zircon-structured YVO4(100) covered by Zn(0001) by ML-r²SCAN+rVV10 with HSE06 band edges -> n-type SBH 0.29 eV
manganous chloride (space group R-3m) by ML-r²SCAN+U+rVV10 and HSE06 -> static dielectric constant 6.35
MnZrB2O6 (space group R-3) by ML-DFT (r2SCAN) -> estimated band gap E_g 3.10 eV
Ti3Zr2Mg3 (space group Pmmm) by ML-DFT (r2SCAN) -> bulk modulus B 70 GPa
BaFeO4Al (space group P1) by ML-DFT (r2SCAN) -> electron band mass 35 m_0
amorphous Ti43B34Te23 oxide by ML-DFT (r2SCAN) (remark: a learned potential made the glass) -> static relative permittivity 15.5
K3AsSe3 (space group P2_13) by ML-r²SCAN+rVV10 -> enthalpy of formation -1.07 eV/atom
amorphous Y50Al34Si16 oxide by ML-DFT (r2SCAN) (remark: a learned potential made the glass) -> formation energy E_f -3.44 eV/atom
Pt5CeGe (space group P4/mmm), (112) surface by ML-DFT (r2SCAN) -> work function φ 4.50 eV
R-3m TlSbTe2(10-14) on F-43m InAs(110) by ML-r²SCAN+rVV10 with HSE06 band edges -> valence band step from InAs to TlSbTe2 0.38 eV
BiAgS(100) (space group Pnma) by ML-DFT (r2SCAN) -> valence band maximum below the vacuum level 4.63 eV
amorphous Al66Zr24Hf10 oxide by ML-r²SCAN+rVV10 (remark: a learned potential made the glass) -> density 4.62 g/cm³
AlCdSbTe (space group R3m), point defect N_Te by ML-hybrid DFT (HSE06) (remark: further charges may be stable) -> charge-state transition level (0/1−) referenced to the VBM 0.04 eV
CdBa2As2 (space group Cmc2_1) by ML-r²SCAN+rVV10 -> average lattice thermal conductivity κ_L at 300 K without isotope scattering (Boltzmann transport equation, r2SCAN) 1.58 W/m-K
ordered VGe0.25Si1.75 (space group I2_12_12_1), neutral point defect Vac_V, V-rich regime by ML-DFT (r2SCAN) -> E_f 3.01 eV
BiLuO3/Ba0.5Pb0.5ZrO3 on Ba0.5Sr0.5Hf0.75Ti0.25O3(001) by an ML model of a dielectric-dependent hybrid + spin-orbit coupling (remark: this method failed a lab check) -> valence band step from Ba0.5Pb0.5ZrO3 to BiLuO3 0.40 eV
LaSc0.5Ga0.5O3/SrHf0.25Zr0.75O3 heterostructure, (001) orientation, at the in-plane lattice constant of LaGa0.5Sc0.5O3 by an ML model of a dielectric-dependent hybrid + spin-orbit coupling (remark: this method failed a lab check) -> conduction band step from LaGa0.5Sc0.5O3 to SrZr0.75Hf0.25O3 -1.09 eV
Zn2ScSbO6 (space group R3) by ML-DFT (r2SCAN) -> static dielectric constant 18.3
Ni3MgO8 (space group Cm) by ML-r²SCAN+U -> estimated band gap E_g 0.37 eV
NiAl/InAlP2(001) Schottky junction by ML-DFT (r2SCAN) -> areal energy density of the interface 1.10 J m⁻²
TlLa2TeAsF8 (space group C2) by ML-DFT (r2SCAN) -> high-frequency dielectric constant 3.79
Mo(110) on KTaO3(110) (cubic perovskite structure) by ML-r²SCAN+rVV10 (remark: this method failed a lab check) -> ideal work of separation 1.71 J m⁻²
ordered Sr1.5Ca1.5Cu2O5(111) (space group Ibca), from the bulk band edges by ML-DFT (r2SCAN) -> valence band maximum below the vacuum level 3.95 eV
a-Se-Te-Ge (28 at.% Te and 14 at.% Ge, balance Se) by ML-r²SCAN+rVV10 (remark: a learned potential made the glass) -> density 4.71 g/cm³
Mn8Y21B6C20(11-20) (space group P-6m2) by ML-DFT (r2SCAN) -> surface energy per unit area 1.60 J m⁻²
Cu3SrO4 (space group Cmmm) by ML-r²SCAN and HSE06 -> static dielectric constant 9.8
WVSr2ClO7(01-13) (space group P3m1), from the bulk band edges by ML-DFT (r2SCAN) -> valence band maximum below the vacuum level 7.41 eV
amorphous silicon titanium lanthanum magnesium oxide (Ti/(Si+Ti+La+Mg) = 0.27, La/(Si+Ti+La+Mg) = 0.23, Mg/(Si+Ti+La+Mg) = 0.11) by ML-DFT (r2SCAN) (remark: a learned potential made the glass) -> formation energy E_f -3.19 eV/atom
R-3c Al2O3(0001) on P63/mmc La(0001) by ML-r²SCAN+rVV10 (remark: this method failed a lab check) -> ideal work of separation 2.10 J m⁻²
F-43m BeTe(100) on R-3m Bi2Se3(0001) by ML-r²SCAN+rVV10 with HSE06 band edges -> valence band step from Bi2Se3 to BeTe 1.05 eV
GeTiO4 (space group C2/m) by ML-hybrid DFT (HSE06) -> estimated band gap E_g 4.34 eV
amorphous Al2Si2O7 on GaP by ML-r²SCAN with hybrid band edges (remark: a learned potential made the glass; this method failed a lab check) -> conduction-band offset ΔE_c (barrier for electrons) 2.80 eV